These calculated values have been blurred a little, so none is exact.

Density functional theory with approximate HSE06+SOC puts the valence band offset ΔE$_{v}$ (positive if lower in InAs) for In0.125Ga0.875Sb/InAs on GaSb(001) at 0.69 eV.
Checked the approximate dielectric-dependent hybrid+SOC valence band offset ΔE$_{v}$ (positive if lower in Sr$_{0.5}$Pb$_{0.5}$HfO$_{3}$) for a La$_{0.5}$Bi$_{0.5}$Ga$_{0.25}$Sc$_{0.75}$O$_{3}$/Pb$_{0.5}$Sr$_{0.5}$HfO$_{3}$ heterostructure on La$_{0.5}$Bi$_{0.5}$Ga$_{0.25}$Sc$_{0.75}$O$_{3}$(001) and got about 0.17 eV.
The valence band offset ΔE$_{v}$ (positive if lower in In$_{0.8125}$Ga$_{0.1875}$P) for an Al$_{0.6875}$In$_{0.3125}$As/Ga$_{0.1875}$In$_{0.8125}$P heterostructure on InP(110), according to approximate HSE06+SOC, is about 0.03 eV.
For an AlSb$_{0.9375}$As$_{0.0625}$/Al$_{0.1875}$In$_{0.8125}$As heterostructure on GaSb(001), approximate HSE06+SOC gives the valence band offset ΔE$_{v}$ (positive if lower in In$_{0.8125}$Al$_{0.1875}$As) as 0.03 eV.
The valence band offset ΔE$_{v}$ (positive if lower in InP$_{0.5}$Sb$_{0.5}$) for an Al$_{0.8125}$In$_{0.1875}$Sb/InSb$_{0.5}$P$_{0.5}$ heterostructure on InAs$_{0.4375}$Sb$_{0.5625}$(001), according to approximate HSE06+SOC, is about 0.1 eV.
We consider β-Al0.75In0.5Ga0.75O3/β-Al1.25In0.5Ga0.25O3 on β-Al1.25In0.5Ga0.25O3(−201) (remark: this method failed a lab check: barrier for holes), for which the approximate dielectric-dependent hybrid+SOC valence band offset ΔE$_{v}$ (positive if lower in β-Al$_{1.25}$In$_{0.5}$Ga$_{0.25}$O$_{3}$) is 0.29 eV.
Note on a Ga$_{0.8125}$In$_{0.1875}$N/In$_{0.1875}$Al$_{0.375}$Ga$_{0.4375}$N heterostructure on GaN(0001) (remark: this method failed a lab check: barrier for holes): valence band offset ΔE$_{v}$ (positive if lower in In$_{0.1875}$Al$_{0.375}$Ga$_{0.4375}$N) with approximate HSE06+SOC is 0.4 eV.
